Machine-learning estimates, not calculations

compound & theory & remark & W_sep [J/m²] \\
\hline
cubic Mo3Ge(110) grown on tetragonal Cu2ZnSiTe4(110) & ML-predicted r2SCAN+rVV10 & this method failed a lab check: work of separation & 2.66 \\
cubic V3Si(111) grown on rhombohedral MoS2(0001) & ML-predicted r2SCAN+rVV10 & this method failed a lab check: work of separation & 1.81 \\
cubic MgAg(110) grown on trigonal Ti3O(10-10) & ML-predicted r2SCAN+rVV10 & - & 2.29 \\
Pb(001) on YSi(010) (CrB structure) & ML-predicted r2SCAN+rVV10 & this method has passed no lab check, and failed one on pairs that react & 1.3 \\
I-42m Zr3GeO8(001) on R-3m BaGeF6(10-10) & ML-predicted r2SCAN+rVV10 & - & 0.57 \\
Immm Ti3B4(001) on Pm-3m VTc(110) & ML-predicted r2SCAN+rVV10 & - & 4.06 \\
tetragonal Ti3Ge(101) grown on orthorhombic CdP2(110) & ML-predicted r2SCAN+rVV10 & this method failed a lab check: work of separation & 2.55 \\
hexagonal Hf(10-10) grown on orthorhombic MgSiN2(010) & ML-predicted r2SCAN+rVV10 & this method failed a lab check: work of separation & 2.76 \\